Estimated by a model fitted to DFT

Calculations on Pm-3m LaSn3(100) on P63/mmc Lu(10-11) with estimated r2SCAN+rVV10 yield a work of interfacial separation of 2.68 J/m2.